Learned estimates of DFT results

a Fe(110) contact to GaS monolayer was studied in ML-r2SCAN+rVV10 with HSE06 band edges (remark: this method failed a lab check), where its Ec − EF at the interface equals 0.74 eV. Y5Si3 on InGaAs2(110) was studied in ML-r2SCAN with HSE06 band edges (remark: this method failed a lab check), where its Ec − EF at the interface equals -0.17 eV. A neutral aluminum vacancy in cubic AgAl2Fe (Fm-3m) (Al-rich conditions) was studied in ML-r2SCAN, where its formation enthalpy equals 0.73 eV. amorphous Si55H26N8Mo11 at 2.205 g/cm³ was studied in ML-r2SCAN+rVV10 (remark: a learned potential made the glass), where its E-modulus equals 101 GPa. Within an ML model of a dielectric-dependent hybrid with spin–orbit coupling, β-Al0.75In0.5Ga0.75O3/β-Ga2O3 on β-Al0.25Ga1.75O3(001) (remark: this method failed a lab check) is found to have a conduction band offset Ec(β-Ga2O3) − Ec(β-Al0.75In0.5Ga0.75O3) of -0.01 eV. A native potassium interstitial in orthorhombic K2Se3Zr (Cmc2_1) was studied in ML-HSE06 (remark: further charges may be stable), where its E(+1/0) - E_VBM equals 2.24 eV. Within ML-r2SCAN+U, M-type hexaferrite BaM (300 K) is found to have a κL (isotopically pure) of 5.1 W/m-K. Within ML-HSE06, tetragonal AsLaNiO (P4/nmm) is found to have an estimated E_gap of 0.00 eV. Within ML-r2SCAN and r2SCAN+rVV10, orthorhombic Br4CaPb (Pmm2) is found to have a static dielectric constant ε0 of 14.2. Within ML-r2SCAN, hexagonal AlKSi (P-6m2) is found to have an electron effective mass m* of 0.44 mₑ. Within ML-r2SCAN+rVV10, Sr4Tl3AgSn8O24 (Fm-3m) is found to have an estimated E_gap of 0.13 eV. Within ML-r2SCAN, orthorhombic Cu3MnSe2Te2 (Cmm2) (remark: without LO-TO splitting) is found to have a highest phonon wavenumber at q = 0 (without LO–TO splitting) of 264 cm⁻¹. orthorhombic Br13Cs3Er2InRe (Cmcm) was studied in ML-r2SCAN+rVV10, where its electron effective mass m* equals 6.3 mₑ. Within ML-r2SCAN, monoclinic AgAlF5 (C2/c) is found to have an estimated E_gap of 1.07 eV. a CrPt/amorphous ZrO2 gate stack, interfacial oxygen 2 nm⁻² was studied in ML-r2SCAN (remark: a learned potential made the glass), where its work per unit area to separate the interface without relaxation equals 3.02 J/m^2. tetragonal dimagnesium silicate (112) (I-42d) was studied in ML-r2SCAN, where its γ_surf equals 1.38 J/m^2. Within ML-HSE06, a tellurium atom occupying an iodine lattice site in tetragonal I5InRb4 (I4) (remark: further charges may be stable) is found to have an E(+1/0) - E_VBM of 0.73 eV. Within ML-r2SCAN+rVV10 with HSE06 band edges, a Pd(111) contact to PdSe2 monolayer (remark: this method failed a lab check) is found to have an Ec − EF at the interface of 1.03 eV. Within ML-r2SCAN, a crystalline Nb3Hf/amorphous ZrO2 gate stack, interfacial oxygen 2 nm⁻² (remark: a learned potential made the glass) is found to have a work per unit area to separate the interface without relaxation of 3.49 J/m^2. Within ML-r2SCAN+rVV10, orthorhombic BaPb2S3 (Immm) (300 K) is found to have a κL (isotopically pure) of 1.32 W/m-K. Within ML-r2SCAN+U+rVV10, monoclinic CoO6Sr2U (P2_1/c) (remark: without LO-TO splitting) is found to have a highest phonon wavenumber at q = 0 (without LO–TO splitting) of 731 cm⁻¹. Pt5Au (Pmmn) was studied in ML-HSE06, where its estimated E_gap equals 0.00 eV. Within an ML model of a learned potential, a-Al18Si17.3Sr1.5O63.2 is found to have a density of 2.57 g/cc. orthorhombic HNaO3Se (P2_12_12_1) was studied in ML-r2SCAN, where its optical permittivity ε_opt equals 2.62. Within ML-r2SCAN, rhombohedral Al3IrMo (R-3m) is found to have a plasma frequency ωp of 3.89 eV. cubic In4Ni6SSe3 (Fm-3m) was studied in ML-r2SCAN, where its plasma frequency ωp equals 2.68 eV. Within ML-r2SCAN, cubic Ni2ScSi (Fm-3m) is found to have a room-temperature resistivity of 61 μΩ cm. 1T-PtTe2(0001) on top of cubic V3Sn(111) was studied in ML-r2SCAN+rVV10 (remark: this method failed a lab check), where its interfacial work of separation equals 2.32 J/m^2. Within ML-r2SCAN, monoclinic AgPd15Tl2 (001) (Pm) is found to have a γ_surf of 1.32 J/m^2. Within ML-r2SCAN, hexagonal AlNiSc (P-62m) is found to have a heat of formation of -0.62 eV per atom. trigonal Ga2O16Pd4Sc2Sn (P-3m1) was studied in ML-r2SCAN+rVV10 (remark: without LO-TO splitting), where its highest phonon wavenumber at q = 0 (without LO–TO splitting) equals 717 cm⁻¹. a TaS2 contact to SnS monolayer was studied in ML-r2SCAN+rVV10, where its energy per unit area to separate the interface into unrelaxed slabs equals 0.44 J/m^2.